Rough figures, taken from calculations and perturbed at random

- AlN (aluminum nitride), Ga incorporated on the Al sublattice paired with Zn incorporated on the Al sublattice: approximate HSE06 transition level above valence band (0/-1) 1.42 eV
- baddeleyite-type hafnium oxide, Lu incorporated on the Hf sublattice paired with Ta incorporated on the Hf sublattice: approximate HSE06 binding energy (positive if they attract) (Fermi level at the host's own trapped hole's level) -0.08 eV